None of the values below was calculated or measured; each is a machine-learned estimate of what the named method would yield. Some random noise has been added.

For the segregation energy for the B_i defect at the interface that Si(001) forms with amorphous Si0.7Ge0.3O2 (remark: an idealized interface; a learned potential made the glass), the ML-r2SCAN value is -3.6 eV.
ML-r2SCAN | a substitutional Sb atom sitting between the amorphous Sc0.8Y0.2O1.5 film and the Si(001) surface (remark: an idealized interface; a learned potential made the glass) | interfacial segregation energy | 0.0 eV
The ML-r2SCAN value of the interface segregation energy for an extra Fe atom between lattice sites placed at the IrSi (MnP type)-on-Si(110) interface (remark: an idealized interface) is -2.0 eV.
In the ML-r2SCAN description of Se substituting for Si at the buried interface of YGe (CrB type)-covered SiGe(001) (remark: an idealized interface), the segregation energy (dopant energy at the best interface site minus that inside the semiconductor) is -2.96 eV.
